Machine-learning estimates, not calculations

Compound  Method  Remark  Work of separation W_sep [J m-2]
cubic LaCd(111)/tetragonal Na₂HgO₂(110) junction  ML-r²SCAN+rVV10  this method failed a lab check: work of separation  2.29
cubic YMg(110)/cubic ScSe(100) junction  ML-r²SCAN+rVV10  -  1.35
hexagonal Ru₇B₃(101̄0)/tetragonal Na₂HgO₂(001) junction  ML-r²SCAN+rVV10  this method failed a lab check: work of separation  0.98
cubic CoAl(100)/trigonal MgAl₂C₂(0001) junction  ML-r²SCAN+rVV10  this method failed a lab check: work of separation  4.28
cubic InAs(111)A/hexagonal MoS₂(0001) junction  ML-r²SCAN+rVV10  -  0.33
fcc Pd(110)/half-Heusler LiZnN(110) junction  ML-r²SCAN+rVV10  this method failed a lab check: work of separation  2.46
tetragonal Mo₃B₂(100)/tetragonal Nb₃Si₂(111) junction  ML-r²SCAN+rVV10  -  4.49
hexagonal WC(112̄0)/stannite Ag₂ZnSnS₄(103) junction  ML-r²SCAN+rVV10  this method failed a lab check: work of separation  2.93
orthorhombic FeAl₃Si₂(110)/cubic Ir(111) junction  ML-r²SCAN+rVV10  -  4.54
rhombohedral Ti₂O₃(0001)/cubic LaH₂(111) junction  ML-r²SCAN+rVV10  -  1.64
Pbca ZnSb(100) on Fm-3m KF(100)  ML-r²SCAN+rVV10  -  0.15
orthorhombic ZrSi(001)/cubic CdSe(110) junction  ML-r²SCAN+rVV10  this method failed a lab check: work of separation  1.22
cubic K₂Se(111)/tetragonal BiOCl(001) junction  ML-r²SCAN+rVV10  -  0.22
CsCl-type TbZn(110)/M-LiTa₃O₈(110) junction  ML-r²SCAN+rVV10  this method failed a lab check: work of separation  2.01
P213 PdGa(111) on Pm-3m Ti3InN(111)  ML-r²SCAN+rVV10  -  3.33
trigonal NiTe₂(0001)/CsCl-type TmTl(111) junction  ML-r²SCAN+rVV10  -  1.86
P42/mnm ZnSb2O6(100) on P42/mnm MgSb2O6(100)  ML-r²SCAN+rVV10  -  3
trigonal Ta₂C(011̄1)/tetragonal InPS₄(100) junction  ML-r²SCAN+rVV10  this method failed a lab check: work of separation  2.43
rhombohedral Sr₂NI(0001)/zircon-type CaCrO₄(100) junction  ML-r²SCAN+rVV10  -  0.21
Fm-3m NdSb(100) on F-43m SiC(110)  ML-r²SCAN+rVV10  this method failed a lab check: work of separation  1.92
P6422 TaSi2(0001) on Fm-3m Fe3Si(100)  ML-r²SCAN+rVV10  -  4.74
Ir(111)/fluorite-type BaF₂(111) interface  ML-r²SCAN+rVV10  this method failed a lab check: a work of adhesion's change between two substrates  0.59
TaN(101̄0) [P6̄2m]/tetragonal Nb₃B₂(100) junction  ML-r²SCAN+rVV10  -  4.89
TaN(112̄0) [P6̄m2]/tetragonal Ti₃Ge(101) junction  ML-r²SCAN+rVV10  -  4.2